These calculated values have been blurred a little, so none is exact.

Our approximate r2SCAN meta-GGA estimate of the grain boundary segregation energy per defect for the Σ17(334) Mo GB with C_i at site 1 is -2.4 eV.
Method: approximate LDA (VASP, mesh ang: 32); property: grain boundary segregation energy per defect; structure: a 2-fold supercell of the cobalt Σ = 19 (331) grain boundary with nitrogen occupying interstice 1; value: about -0.29 eV.
The approximate r²SCAN (VASP, on a learned potential's structure, coarse mesh) grain boundary segregation energy per defect for the Ru(10-13) GB with C_Ru at the expanded site is about 0.94 eV.
Approximate r2SCAN meta-GGA grain boundary segregation energy per defect for a (31-40) grain boundary in Ru with O for its tight atom: -1.4 eV.
Our approximate r²SCAN (VASP, on a learned potential's structure, grain ang: 14, mesh ang: 32, relaxed ang: 10) estimate of the grain boundary segregation energy per defect for the Ru (10-11) GB with interstitial C (site 3, 2× supercell) is -0.09 eV.
For the grain boundary segregation energy per defect of the Ru(10-11) GB with C_i at site 3 and C_Ru at the small-volume site, approximate r²SCAN (Ansatz, relaxing) yields -0.9 eV.
The grain boundary segregation energy per defect that approximate r2SCAN meta-GGA assigns to a Σ11(113) copper grain boundary containing an interstitial oxygen impurity at site 1 is about -0.90 eV.
The approximate LDA (Quantum ESPRESSO, on a learned potential's structure, mesh ang: 32) number for the grain boundary segregation energy per defect of a 2-fold supercell of the Σ7(123) GB in Mo with O_Mo at the tight site is about -2.30 eV.
For the grain boundary segregation energy per defect for the Mo Σ13(134) GB with interstitial O at site 1, the approximate r²SCAN (VASP, on a learned potential's structure, coarse mesh) value is about -2.72 eV.
Based on approximate LDA (Quantum ESPRESSO, on a learned potential's structure), the grain boundary segregation energy per defect for a Σ5(210) grain boundary in Cu, second form, with S in hole 2 is estimated at about -0.71 eV.
Method: approximate r2SCAN meta-GGA; property: grain boundary segregation energy per defect; structure: the Ru(10-13) GB with S_Ru at the expanded site; value: about -0.8 eV.
For reference, the approximate r²SCAN (Ansatz, relaxing) grain boundary segregation energy per defect for the Ru(11-22) GB with S_Ru at the expanded site is -1.11 eV.
Using approximate r2SCAN meta-GGA, we find that the grain boundary segregation energy per defect for the Cu Σ19(331) grain boundary co-doped with C in interstitial position 1 and S on the tight Cu site (2-fold cell) is about -0.4 eV.
The approximate r²SCAN (Ansatz, relaxing) number for the grain boundary segregation energy per defect of a (10-13) ruthenium grain boundary with one atom removed from a large-volume site and one from a small-volume site per 2-fold cell is about -0.2 eV.
Going by approximate r²SCAN (Ansatz, relaxing), the grain boundary segregation energy per defect for the Ru(10-13) GB with C_i at site 1 and C_Ru at the small-volume site should be about -0.2 eV.
In this work, the grain boundary segregation energy per defect for a (10-15) grain boundary in Ru with C in hole 2 at the approximate r2SCAN meta-GGA level is -1.6 eV.
